Estimates, from a fitted model

For each compound: ML-estimated enthalpy of formation from the elements [eV/atom]; ML-estimated melting point [K]; ML-estimated volume per atom [Å³]; ML-estimated Debye temperature [K]; ML-estimated modulus of compression [GPa]
Ni5B6Fe | -0.30 1536 8.08 636 260
Ga4Ag3Cl3O18 | -0.73 665 14.15 266 46
Co8.58Mo4.42 | -0.04 1676 12.19 481 250
Gd6Re3Ge2Te15S4 | -0.9 1334 27.1 182 44
VN2 | -0.56 1782 8.28 855 290
Rb4BeB2PbO7 | -2.2 1140 16.99 246 38
Na0.02K0.98SiH3 | -0.13 529 16.32 296 12
KBrCl2 | -1.2 409 30.3 148 11